Estimates, from a fitted model

# ML-estimated volume per atom [Å³]; ML-estimated Young's modulus [gigapascals]
TlCuSiS3 = 21.7 46.8
Rb6CsTe3Sn4O20F = 16.10 108
CsTmH2P2O8 (P21/c) = 13.60 55
Sb2F5 = 16.73 31.5
LaCrHS5 = 19.32 61
Dy8Ga2As2PdSe20 = 23.6 72
Cs3NiI5 = 46.4 11.9
EuNi6Te8 (P-1) = 21.4 70
SrCoSi4O10 (P4/ncc) = 13.33 91
B6H13N4S3 = 10.51 21.3
Ba13Ge6Sn8As22 = 29.5 56
Ba8Mn2FeN8 = 22.4 54
RbAg5Te3 (P42/mnm) = 26.7 30.8
RbLa6H5O6F2 = 16.04 96
Ba4AgAl2Tl8Cl3O18 = 17.60 70
RbNaZrSi3H4O11 = 12.53 70
BaB2PdO5 = 13.50 61
KNaO = 17.13 51
Gd7PSe8O4 = 21.3 89
CsAlH4O2F4 = 11.96 38.4
Dy9Sb5Ge5 (P4/n) = 25.7 107
Ga6CuH10Cl = 14.18 31.0
ErFO = 12.77 192
VLuCdH6 = 9.43 82
Nd2AlCoO6 = 10.79 257
KNa3S2 = 24.6 39.7
La3V2Se6 = 24.3 81
Sr3Sn3Ag8 = 23.3 57
NaZnAs3O9 = 12.91 81
K4P4H10SO20 (C2/c) = 11.89 36.6
MgH4C2 = 9.07 38.2
Sr2VTeO6 = 15.25 81